Surrogate-model predictions

formula  method  W_sep [J m-2]
SrRuO3(010) (Pnma) with a MoC(10-10) (P-6m2) overlayer  ML-r²SCAN+rVV10  2.83
Cu2GeSe3(010) (Cc) with a BaMgF4(010) (Cmc21) overlayer  ML-r²SCAN+rVV10  0.41